A fitted model's guesses for real and hypothetical materials (not calculations)

crystal, theory, remark, predicted bandgap energy with band tails included [eV]
"non-crystalline SiAlYOxNy (Si:Al:Y = 58:33:9, O:N = 93:7)", ML-HSE, a learned potential made the glass, 5.10